Machine-learning estimates, not calculations

## cubic InP (F-43m), Mg-on-In substitution next to substitutional B on the In site
estimated HSE06 results
pair binding energy for a Fermi level at the valence band's top: 0.02 eV

## rutile TiO2, In_Ti substitutional defect immediately neighbouring Nb on the Ti sublattice
ML-HSE06 results
remark: shallow levels aren't counted
transition level above valence band (+2/+1): 0.25 eV

## In2O3, Ge_i in charge state 0, bixbyite
surrogate r2SCAN results
migration barrier: 1.08 eV

## LiTaO3 (R3c), interstitial Ar atoms with charge 0, rhombohedral
surrogate r2SCAN results
migration energy: 1.13 eV

## zinc-blende CdTe, Fe interstitial beside a Ge atom occupying a Cd site
surrogate HSE06 results
binding energy of the +3 complex: -0.52 eV

## zinc-blende GaP, interstitial vanadium diffusion, q = +2
ML-r2SCAN meta-GGA results
migration barrier: 1.47 eV

## La2O3, interstitial Pd with charge +2, hexagonal
ML-estimated r2SCAN results
migration barrier: 1.11 eV

## rutile GeO2, single Na interstitial next to an extra N atom between lattice sites
surrogate HSE06 results
equilibrium binding energy at mid-gap: 0.46 eV

## α-quartz SiO2, Ag on Si's site next to As on Si's site
ML-estimated HSE06 results
remark: shallow levels aren't counted
transition level below conduction band (+1/0): 6.82 eV

## zinc-blende ZnSe, diffusing Mo interstitials in the 0 charge state
estimated r2SCAN results
migration barrier: 1.02 eV

## 4H-SiC (P63mc), Be on Si's site next to Pt on Si's site
ML-estimated HSE06 results
remark: shallow levels aren't counted
0/-1 ionization level above the VBM: 0.88 eV

## Hf0.5Zr0.5O2 in hafnia's polar orthorhombic form, with Hf and Zr in alternate (001) planes, Ag_Hf-Fe_Hf pair
ML-HSE06 results
binding energy with pair and constituents neutral: 0.57 eV

## molybdenite (MoS2) (P63/mmc), B on Mo's site next to interstitial H
surrogate HSE06 results
remark: shallow levels aren't counted
E(0/-1) − E_VBM: 0.15 eV

## ZrO2 (P42/nmc), C migration by the interstitial mechanism, tetragonal, charge -2
surrogate HSE06 results
migration barrier: 1.59 eV

## ceria (CeO2) (Fm-3m), Cu_i defect paired with Al substituting for Ce at nearest-neighbour distance
ML-HSE06 results
remark: shallow levels aren't counted
+2/+1 charge-state transition energy above the VBM: 0.91 eV

## orthorhombic Si2N2O, P substituting for N immediately neighbouring Ga occupying one Si site
ML-estimated HSE06 results
binding energy (positive if they attract) (Ga_Si(-1) + P_N(+1) → Ga_Si–P_N(0)): 1.32 eV

## rock-salt MgO, complex of scandium on the magnesium site and an iron atom at an interstitial site
ML-predicted HSE06 results
binding energy for all-neutral constituents: 0.53 eV

## beta-Si3N4, complex of substitutional C on the N sublattice and a Sn atom occupying a Si site
ML-estimated HSE06 results
remark: shallow levels aren't counted
thermodynamic charge transition level (0/-1) from the valence band: 2.06 eV

## α-Al2O3, Cu interstitial paired with Sr at a site normally held by Al at nearest-neighbour distance
ML-HSE06 results
remark: shallow levels aren't counted
transition level above valence band (+3/+2): 0.39 eV

## hafnon, HfSiO4, Sc_Si-Y_Hf complex
ML-HSE06 results
energy gain upon Sc_Si(+1) + Y_Hf(-1) → Sc_Si–Y_Hf(0): 0.52 eV

## C (Fd-3m), complex of a single N interstitial and one B atom in place of a host C atom at nearest-neighbour separation
ML-predicted HSE06 results
energy gain upon B_C(-1) + N_i(-1) → B_C–N_i(-2): -0.93 eV

## zinc-blende GaAs (F-43m), B on the Ga sublattice adjacent to one Mn atom in an interstitial position
estimated HSE06 results
binding energy (positive if they attract) (B_Ga(0) + Mn_i(+1) → B_Ga–Mn_i(+1)): 0.23 eV

## Y3Al5O12 (Ia-3d), Co atom at an interstitial site, q = +1, garnet
ML-predicted r2SCAN results
activation energy for migration: 0.65 eV

## zinc-blende AlAs (F-43m), N-on-As substitution directly beside substitutional Zn on the Al site
ML-HSE06 results
binding energy for all-neutral constituents: 0.26 eV

## beta-Ga2O3 (C2/m), Zn substituting for Ga beside In in place of one Ga atom
ML-estimated HSE06 results
remark: shallow levels aren't counted
location of ε(0/-1) above the valence band edge: 0.98 eV

## α-Ge, nearest-neighbor pair of an extra, interstitial nitrogen atom and a Li_i interstitial
estimated HSE06 results
binding energy at E_F = the conduction band's bottom: 1.05 eV

## cubic BN, complex of substitutional Cd on the B sublattice and a Se_N substitution
surrogate HSE06 results
binding energy (positive if they attract) (between neutral defects): 5.32 eV

## fluorite CaF2, Nb-on-Ca substitution and the Al_Ca substitutional defect side by side
surrogate HSE06 results
energy gain upon Al_Ca(+1) + Nb_Ca(+3) → Al_Ca–Nb_Ca(+4): -0.43 eV

## wurtzite ZnO, Ca substituting for Zn directly beside one N atom in place of a host O atom
surrogate HSE06 results
binding energy (positive if they attract) (Ca_Zn(0) + N_O(0) → Ca_Zn–N_O(0)): 0.08 eV

## wurtzite AlN (P63mc), Hf_Al-Li_i pair
ML-HSE06 results
binding energy for all-neutral constituents: 1.49 eV

## Si (Fd-3m), In migration by the vacancy mechanism, diamond-cubic, on Si's site, paired with a vacancy of Si, charge +1
ML-predicted HSE06 results
migration barrier: 1.82 eV

## wurtzite GaN, nearest-neighbor pair of a selenium atom occupying a nitrogen site and carbon at a gallium site
estimated HSE06 results
binding energy at E_F = the valence band's top: 0.39 eV